Values estimated by a neural network for possibly hypothetical materials (not calculations).

compound & symmetry & system & method & remark & result \\
\hline
NbN (100) contact to ZrS$_{2}$ monolayer & - & - & ML-r²SCAN+rVV10 with HSE06 band edges & this method failed a lab check & electron barrier 0.3 eV \\
(101)-oriented BaCrHfO$_{6}$ surface & P$\bar{4}$2$_{1}$m & from the bulk band edges & ML-r²SCAN+U & - & ionization energy 6.7 eV \\
HgCdBr3 & C2/m & - & ML-DFT-HSE06 & - & predicted band gap 3.1 eV \\
hexagonal PtSb (10$\bar{1}$0)/tetragonal HgCdTe$_{2}$ (100) [zincblende (110)] contact & - & - & ML-r²SCAN+rVV10 with HSE06 band edges & this method failed a lab check & electron barrier -0.1 eV \\
Fe$_{5}$Ge$_{2}$Ni$_{25}$Si$_{3}$ & P31m & - & ML-DFT-HSE06 & - & predicted band gap 0.0 eV \\
Ba & Im-3m & dilute Si solute & ML-DFT-r2SCAN & - & heat of solution from its element -0.2 eV \\
orthorhombic PtSi (100)/orthorhombic BaCu$_{2}$S$_{2}$ (001) contact & - & - & ML-r²SCAN+rVV10 with HSE06 band edges & this method failed a lab check & electron barrier 1.5 eV \\
Pt$_{9}$Sn$_{2}$Ta & P4/mmm & - & ML-DFT-r2SCAN & - & formation energy -0.5 eV/atom \\
MgPd$_{2}$ & I4/mmm & - & ML-r²SCAN+rVV10 & - & shear modulus 48 GPa \\
S$_{4}$SnZn$_{2}$ & P4$_{1}$22 & - & ML-DFT-r2SCAN & - & static dielectric constant 12 \\
LaNbO4 & Cmc21 & (100) surface, from the bulk band edges & ML-DFT-HSE06 & - & ionization energy 6.8 eV \\
Y3Pd2Ga3Ge & P-62m & - & ML-DFT-r2SCAN & - & formation energy -0.9 eV/atom \\
(10$\bar{1}$0)-oriented FSeY surface & P6$_{3}$/mmc & from the bulk band edges & ML-DFT-r2SCAN & - & ionization energy 6.0 eV \\
Co(0001) on SrO(110) (rock salt structure) & - & - & ML-r²SCAN+rVV10 with HSE06 band edges & - & electron barrier 1.6 eV \\
Ge$_{22}$S$_{42}$Se$_{36}$ glass & - & - & an ML model of a learned potential & - & density 3.1 g/cm³ \\
RhTe$_{4}$Zr & P2/c & tellurium interstitial migration, path: the easiest & ML-r²SCAN on a learned potential's paths & - & migration barrier 0.3 eV \\
F$_{32}$Hg$_{7}$PdRb$_{16}$ & P4/mmm & - & ML-DFT-r2SCAN & - & mean electron effective mass 0.8 m_e \\
Ba$_{8}$Mn$_{4}$NbO$_{24}$Ta$_{3}$ & Aea2 & - & ML-r²SCAN+U and HSE06 & - & static dielectric constant 31 \\
CaSnO$_{3}$/YScO$_{3}$ interface, coherently strained to (001)-oriented SrTiO$_{3}$ & - & - & an ML model of a dielectric-dependent hybrid+SOC & this method failed a lab check & hole barrier from the first layer into the second -0.9 eV \\
Ga$_{4}$Sc$_{5}$ & Pnma & - & ML-DFT-r2SCAN & - & bulk modulus 79 GPa \\
Ge$_{52}$Sb$_{14}$Se$_{8}$Te$_{26}$ glass & - & - & ML-r²SCAN with HSE06's shift & a learned potential made the glass; this method failed a lab check & predicted Tauc gap 0.4 eV \\
AlAsCrO & Pmc2$_{1}$ & - & ML-DFT-HSE06 & - & predicted band gap 0.0 eV \\
HfTiSnC & P63mc & - & ML-DFT-r2SCAN & - & formation energy -0.8 eV/atom \\
Co$_{3}$Se$_{2}$ & I4/mmm & - & ML-vdW-DF-cx & - & formation energy -0.1 eV/atom \\